A fitted model's guesses for real and hypothetical materials.

1. Pr4Rh7Ge6 in Im-3m: ML-DFT (r2SCAN) ε2 at 3 eV excluding the intraband (Drude) term 15.0